Machine-learning estimates for materials that may not exist (not calculations).

We ran ML-HSE06+SOC on In0.3125Ga0.6875As0.5625P0.4375/GaP0.6875Sb0.3125 on In0.125Al0.875As(001) (remark: this method failed a lab check) and found that its hole barrier from the first layer into the second is -0.32 eV.
We ran ML-HSE06+SOC on the Ga₀.₈₇₅In₀.₁₂₅As/GaSb₀.₂₅P₀.₇₅ interface, coherently strained to (001)-oriented GaAs₀.₈₁₂₅Sb₀.₁₈₇₅ (remark: this method failed a lab check) and found that its hole barrier from the first layer into the second is -0.11 eV.
When the Ge₀.₄₃₇₅Si₀.₅₆₂₅/Ge₀.₁₈₇₅Si₀.₈₁₂₅ interface, coherently strained to (110)-oriented Si₀.₀₃₁₂₅Ge₀.₉₆₈₇₅ is calculated with ML-HSE06+SOC (remark: this method failed a lab check), the hole barrier from the first layer into the second is 0.13 eV.
When the Ga₀.₃₁₂₅In₀.₆₈₇₅As/In₀.₅Al₀.₂₅Ga₀.₂₅As interface, coherently strained to (001)-oriented In₀.₆₂₅Al₀.₃₇₅As is calculated with ML-HSE06+SOC (remark: this method failed a lab check), the hole barrier from the first layer into the second is 0.13 eV.
We ran ML-HSE06+SOC on the In₀.₃₁₂₅Ga₀.₆₈₇₅As₀.₃₁₂₅Sb₀.₆₈₇₅/Al₀.₉₃₇₅In₀.₀₆₂₅As interface, coherently strained to (001)-oriented GaSb (remark: this method failed a lab check) and found that its hole barrier from the first layer into the second is 0.67 eV.
When Al0.5Ga0.5As0.125P0.875/Al0.8125Ga0.1875P on GaAs(001) is calculated with ML-HSE06+SOC (remark: this method failed a lab check), the hole barrier from the first layer into the second is 0.24 eV.
We ran ML-HSE06+SOC on the Ga₀.₃₁₂₅In₀.₆₈₇₅As/In₀.₇₅Al₀.₂₅As₀.₇₅P₀.₂₅ interface, coherently strained to (001)-oriented InP (remark: this method failed a lab check) and found that its hole barrier from the first layer into the second is 0.24 eV.
When the Mg₀.₇₅Zn₀.₂₅S/Ge₀.₃₁₂₅Si₀.₆₈₇₅ interface, coherently strained to (110)-oriented Ge is calculated with ML-HSE06+SOC (remark: this method failed a lab check), the hole barrier from the first layer into the second is -2.23 eV.
When the CdSe/Al₀.₉₃₇₅Ga₀.₀₆₂₅As₀.₀₆₂₅Sb₀.₉₃₇₅ interface, coherently strained to (001)-oriented CdS₀.₆₈₇₅Te₀.₃₁₂₅ is calculated with ML-HSE06+SOC (remark: this method failed a lab check), the hole barrier from the first layer into the second is -1.18 eV.
We ran ML-HSE06+SOC on the InSb₀.₄₃₇₅P₀.₅₆₂₅/InP interface, coherently strained to (110)-oriented In₀.₂₇₇Al₀.₇₂₃As (remark: this method failed a lab check) and found that its hole barrier from the first layer into the second is 0.95 eV.
We ran ML-HSE06+SOC on the GaP/Al₀.₇₅Ga₀.₂₅As₀.₅Sb₀.₅ interface, coherently strained to (110)-oriented InP (remark: this method failed a lab check) and found that its hole barrier from the first layer into the second is -0.18 eV.
When the Ga₀.₁₂₅Al₀.₈₇₅As/In₀.₄₃₇₅Al₀.₁₂₅Ga₀.₄₃₇₅P interface, coherently strained to (001)-oriented GaAs is calculated with ML-HSE06+SOC (remark: this method failed a lab check), the hole barrier from the first layer into the second is 0.06 eV.
We ran ML-HSE06+SOC on the Mg₀.₇₅Cd₀.₂₅S/Mg₀.₃₇₅Zn₀.₆₂₅S interface, coherently strained to (001)-oriented GaAs (remark: this method failed a lab check) and found that its hole barrier from the first layer into the second is -0.41 eV.
We ran ML-HSE06+SOC on the InAs/In₀.₁₂₅Al₀.₈₇₅As₀.₅Sb₀.₅ interface, coherently strained to (001)-oriented GaAs (remark: this method failed a lab check) and found that its hole barrier from the first layer into the second is 0.01 eV.
When the Ga₀.₁₂₅In₀.₈₇₅As/In₀.₁₈₇₅Al₀.₇₅Ga₀.₀₆₂₅As interface, coherently strained to (001)-oriented AlAs₀.₈₇₅Sb₀.₁₂₅ is calculated with ML-HSE06+SOC (remark: this method failed a lab check), the hole barrier from the first layer into the second is 0.62 eV.
When the CdSe/MgS₀.₂₅Se₀.₄₃₇₅Te₀.₃₁₂₅ interface, coherently strained to (001)-oriented MgSe is calculated with ML-HSE06+SOC (remark: this method failed a lab check), the hole barrier from the first layer into the second is 0.15 eV.
When GaAs0.4375Sb0.5625/In0.625Al0.125Ga0.25As on InP(001) is calculated with ML-HSE06+SOC (remark: this method failed a lab check), the hole barrier from the first layer into the second is 0.48 eV.
We ran ML-HSE06+SOC on MgS0.5625Se0.3125Te0.125/InAs on GaSb(001) (remark: this method failed a lab check) and found that its hole barrier from the first layer into the second is -1.27 eV.
When the Ga₀.₂₅In₀.₇₅P/Cd₀.₅Zn₀.₅Se interface, coherently strained to (110)-oriented Ge is calculated with ML-HSE06+SOC (remark: this method failed a lab check), the hole barrier from the first layer into the second is 0.36 eV.
When Al0.3125Ga0.6875P/Al0.5Ga0.5As0.25P0.75 on InP(001) is calculated with ML-HSE06+SOC (remark: this method failed a lab check), the hole barrier from the first layer into the second is 0.05 eV.
We ran ML-HSE06+SOC on the Mg₀.₆₈₇₅Hg₀.₃₁₂₅S/Ge interface, coherently strained to (001)-oriented GaAs (remark: this method failed a lab check) and found that its hole barrier from the first layer into the second is -2.05 eV.
We ran ML-HSE06+SOC on Al0.0625Ga0.9375As0.9375Sb0.0625/Al0.5625Ga0.4375As0.9375Sb0.0625 on In0.5625Al0.4375As(001) (remark: this method failed a lab check) and found that its hole barrier from the first layer into the second is 0.27 eV.
When Zn0.5625Mg0.4375S0.3125Se0.6875/In0.0625Al0.75Ga0.1875As on GaAs0.8125Sb0.1875(001) is calculated with ML-HSE06+SOC (remark: this method failed a lab check), the hole barrier from the first layer into the second is -1.15 eV.
We ran ML-HSE06+SOC on the Zn₀.₆₈₇₅Cd₀.₃₁₂₅S₀.₇₅Se₀.₂₅/GaSb interface, coherently strained to (001)-oriented ZnTe (remark: this method failed a lab check) and found that its hole barrier from the first layer into the second is -1.53 eV.